{"compound": "CrCuGa2", "space_group": "#123", "method": "ML-r²SCAN", "interband part of Im ε(ω) at a photon energy of 1.5 eV": 27.4}
{"compound": "PdIn3F12", "space_group": "P-1", "method": "ML-r²SCAN", "volume [Å^3/atom]": 13.7}
{"compound": "CoZn11Ge", "space_group": "#12", "method": "ML-r²SCAN", "volume [Å^3/atom]": 14.5}
{"compound": "Au2Sr", "space_group": "Fd-3m", "method": "ML-r2SCAN+D4", "total density of states (TDOS) at E_F [per eV per atom]": 0.374}
{"compound": "Gd3MnAsS7", "space_group": "#173", "system": "at a temperature of 300 K", "method": "ML-r²SCAN", "lattice contribution to the thermal conductivity with 100 nm grains [W/m·K]": 0.99}
{"compound": "Pb12Ti11TcO35F", "space_group": "#1", "method": "ML-r2SCAN shifted to the HSE06 gap", "zero-frequency electronic birefringence Δn(0)": 0.059}
{"compound": "BaO2(001) (I4/mmm) with a MoTe2(0001) (P6_3/mmc) overlayer", "method": "ML-r2SCAN+rVV10 with HSE06 band edges", "CBO (MoTe2 relative to BaO2) [eV]": -1.91}
{"compound": "Sn5Pd6In", "space_group": "#71", "method": "ML-r²SCAN", "daylight transmission at 10 nm thickness [%]": 27.6}